Values estimated by a neural network for real and hypothetical materials

Calculations on tantalum tellurium hafnium oxide glass (Te/(Ta+Te+Hf) = 0.11, Hf/(Ta+Te+Hf) = 0.09) with ML-r2SCAN+rVV10 (remark: a learned potential made the glass) yield a density ρ of 7.4 g cm⁻³.

Calculations on MoSi2 on ZnSe(110) with ML-r2SCAN yield an interface energy of 2.0 J/m2.

With ML-r2SCAN and r2SCAN+rVV10, we obtain for Sn3GeSe4 (Pmc21) a low-frequency dielectric constant of 31.

Calculations on the ZnAs₂O₄ homobilayer with ML-r2SCAN+rVV10 (remark: this method failed a lab check) yield an interfacial work of separation of 0.35 J/m2.

With ML-r2SCAN, we obtain for SmRhIn2 (Cmcm) a mean linear CTE at 300 K of 13 ppm/°C.

Calculations on the (111̄) face of monoclinic RbYMnWO₆ (#4) (from the bulk band edges) with ML-HSE06 yield an ionization potential (IP) of 4.9 eV.

Calculations on amorphous As70Sr30 oxynitride with 33% N with ML-HSE06 (remark: a learned potential made the glass) yield a predicted Eg including tail states of 3.5 eV.

With ML-HSE06, we obtain for tetragonal Cs₂Rb₃ZnWBr₁₁ (#140) a high-frequency dielectric constant of 3.2.